Surrogate-model predictions for materials that may not exist (not calculations)

When ScFeIr (space group Imma) is calculated with ML-r2SCAN, the bulk resistivity × electron mean free path is 14.0 ×10⁻¹⁶ Ω m². When AuPd10AgZr2 (space group P4/mmm, tetragonal) is calculated with ML-r2SCAN, the bulk resistivity × electron mean free path is 16.8 ×10⁻¹⁶ Ω m².